Within ML-hybrid DFT (HSE06), amorphous Si69Ta31 oxide (remark: a learned potential made the glass) is found to have a predicted gap with tail states of 5.3 eV. glassy As0.69Ga0.12S0.11Sn0.08 was studied in ML-r2SCAN+D3 (remark: a learned potential made the glass), where its predicted gap without tail states equals 1.3 eV. glassy silicon yttrium scandium oxynitride (Si0.48Y0.29Sc0.23O1.16N0.387) was studied in ML-hybrid DFT (HSE06) (remark: a learned potential made the glass), where its predicted gap with tail states equals 4.4 eV. glassy Te0.57Ge0.31As0.12 was studied in ML-hybrid DFT (HSE06) (remark: a learned potential made the glass), where its predicted gap without tail states equals 1.3 eV. Within ML-r2SCAN+D3, glassy Se0.74Si0.26 (remark: a learned potential made the glass) is found to have a predicted gap without tail states of 2.2 eV. glassy tellurium strontium oxynitride (Te0.93Sr0.07O1.047N0.589) was studied in ML-DFT (r2SCAN) (remark: a learned potential made the glass), where its predicted gap with tail states equals 1.8 eV. amorphous As28Se56Ga16 was studied in ML-r2SCAN+D3 (remark: a learned potential made the glass), where its predicted gap without tail states equals 1.6 eV. Within ML-hybrid DFT (HSE06), glassy Ta0.4Y0.37Si0.17La0.06O1.98 (remark: a learned potential made the glass) is found to have a predicted gap with tail states of 5.1 eV. Within ML-DFT (r2SCAN), a-Ti<sub>19.8</sub>Sr<sub>14.5</sub>Ge<sub>3.8</sub>O<sub>61.8</sub> (remark: a learned potential made the glass) is found to have a predicted gap with tail states of 3.4 eV. glassy Se0.61Sb0.15Ga0.13As0.11 was studied in ML-r2SCAN+D3 (remark: a learned potential made the glass), where its predicted gap without tail states equals 1.6 eV. glassy Se0.35Te0.33Al0.24Ge0.08 was studied in ML-hybrid DFT (HSE06) (remark: a learned potential made the glass), where its predicted gap without tail states equals 1.8 eV. amorphous Si10As12Se65Te13 was studied in ML-hybrid DFT (HSE06) (remark: a learned potential made the glass), where its predicted gap without tail states equals 2.1 eV.